Predictions of a model fitted to DFT for possibly hypothetical materials (not calculations).

* amorphous Ti51Sr42Ge7 oxide: ML-r²SCAN+rVV10 (remark: a learned potential made the glass) formation energy -3.3 eV/atom
* a-Nb2O5-Ta2O5-HfO2 (25 mol% Ta2O5 and 21.4 mol% HfO2, balance Nb2O5): ML-r²SCAN+rVV10 (remark: a learned potential made the glass) formation energy -3.0 eV/atom
* a-Zr0.92Bi0.08O1.96: ML-r²SCAN+rVV10 (remark: a learned potential made the glass) formation energy -3.5 eV/atom
* a-TaOxNy (N/(N+O) = 0.5): ML-r²SCAN+rVV10 (remark: a learned potential made the glass) formation energy -2.1 eV/atom